Task: estimate the ML-r2SCAN+rVV10 result for K₂Ge₃Sb₃ (No. 12).
Answer: hole effective mass 0.75 m_e

Task: estimate the ML-r2SCAN+U result for Mg₅V₃O₈ (No. 38).
Answer: hole effective mass 7.4 m_e

Task: estimate the ML-r2SCAN+U result for CrSb(SeO3)4 (P21/c).
Answer: hole effective mass 18.0 m_e

Task: estimate the ML-r2SCAN, averaged at 300 K, over all directions result for CuHg₂AlTe₄ (No. 121).
Answer: average hole effective mass 0.51 m_e

Q: What does ML-r2SCAN+rVV10 give for Cs₄In₃AlTe₈ (No. 9)?
A: The hole effective mass is 1.95 m_e.

Q: What does ML-r2SCAN meta-GGA give for Pb7Ti3O20 (Cmmm)?
A: The hole effective mass is 1.97 m_e.

Task: estimate the ML-r2SCAN meta-GGA result for Sr6Si2GeO12 (Fddd).
Answer: hole effective mass 3.4 m_e

Q: What does ML-r2SCAN meta-GGA give for Sr₃B₇O₁₃F (No. 161)?
A: The hole effective mass is 16.0 m_e.